Compound	Space group	System	Theory	Remark	Result
BiCu2Li4Na3Te6	P-1	-	ML-r2SCAN+rVV10	-	hole mass 0.8 m_e
CrTa2Ni3O9	P-3m1	(01-12) facet, from the bulk band edges	ML-HSE06	-	ionization potential 5.1 eV
RhPd2Li	I4/mmm	(0 0 1) facet	ML-r2SCAN+rVV10	-	surface energy 2.0 J/m²
Y(0001) on B-ended Ta2B(001) (CuAl2 structure)	-	-	ML-r2SCAN+rVV10	this method failed a lab check	work of separation 3.4 J/m²
MgCrSe2	P4/mmm	-	ML-r²SCAN	-	bulk modulus 73 GPa
Al5BeRh6	P4/mmm	-	ML-r²SCAN	-	plasma frequency 4.7 eV
Ti2CCl2/ML SnO contact	-	-	ML-r2SCAN+rVV10 with HSE06 band edges	this method failed a lab check	electron barrier 2.6 eV
SnRb2Te3	P-1	(0 1 -1) facet	ML-r2SCAN+rVV10	-	ionization potential 4.6 eV
Ga2OsCo	P4/mmm	(1 0 1) facet	ML-r²SCAN	-	surface energy 1.9 J/m²
K0.5Ag0.5Nb0.5Sb0.5O3/Pb0.5Sr0.5TiO3 heterojunction, coherently strained to (001)-oriented SrSnO3	-	-	an ML model of a dielectric-dependent hybrid + spin-orbit coupling	this method failed a lab check	hole barrier from the first layer into the second -0.9 eV
Bi2Ca7S10	P-1	(0 1 1) facet, from the bulk band edges	ML-HSE06	-	ionization potential 5.2 eV
Ti3Al (0001) (P6_3/mmc)/SnO2 (100) (P4_2/mnm) interface	-	-	ML-r2SCAN+rVV10 with HSE06 band edges	this method failed a lab check	electron barrier -0.6 eV
LaH2/AlGaSb2 (110) metal-semiconductor junction	-	-	ML-r2SCAN with HSE06 band edges	this method failed a lab check	electron barrier 0.2 eV
Ca5Sn2	Cccm	(110) surface	ML-r²SCAN	-	surface energy 0.6 J/m²
Yb2SrO4	C2/m	-	ML-r²SCAN	-	shear modulus 66 GPa
a-Sm0.6Nd0.4O1.5 deposited on 4H-SiC	-	-	ML-r2SCAN with hybrid band edges	a learned potential made the glass; this method failed a lab check; 4f levels left out	electron barrier -0.3 eV